# Output of a DFT surrogate for materials that may not exist

With ML-r2SCAN, we obtain for HfMn2S4 (P4_122) (at 300 K) a phononic part of the thermal conductivity of 3.40 W/mK.

With ML-r2SCAN, we obtain for Au2Ba4Mg3 (C2/m) a maximum plasma frequency of 2.76 eV.

With ML-r2SCAN, we obtain for Ca3In2Ir4 (C2/m) a Debye sound velocity vD of 2.12 km/s.

Calculations on R-3c Ga2O3(0001) on Fm-3m CsH(100) with ML-r²SCAN+rVV10 with HSE06 band edges yield an electron barrier from CsH into Ga2O3 of -0.27 eV.